Predictions of a model fitted to DFT for known or invented materials.

We ran ML-HSE06 on PtTlPb [P4/mbm] and found that its estimated bandgap energy is 0.00 eV.